These calculated values have been blurred a little, so none is exact.

In approximate PBE0, the transition level (+3/+1) above E_v associated with a C–Cl defect pair (C_O–Cl_O) in corundum (Al2O3) (remark: the host may rearrange around C_O–Cl_O(+3)) is 3.4 eV.
Based on approximate PBE0, the double donor level (+2/+1) above E_v for Sn replacing Zn in ZnO is estimated at about 2.20 eV.
For La on Hf's site next to a vacancy of O in HfO2 (Pca21), approximate r2SCAN gives the transition level (-1/-3) above E_v as about 4.73 eV.
Approximate HSE06 predicts the donor level (+1/0) above E_v for an Al–Li defect pair (Al_Mg–Li_Mg) in MgO to be about 0.24 eV.
Approximate r2SCAN | a B–B defect pair (B_N–B_N) in h-BN | double acceptor level (-1/-2) above E_v | about 4.42 eV
